ML-r2SCAN meta-GGA predicts that ordered Sn$_{0.5}$Ge$_{0.5}$S$_2$ [I4$_1$md] (at 300 K) has a phonon thermal conductivity of the isotopically pure crystal of 3.9 W/(m·K).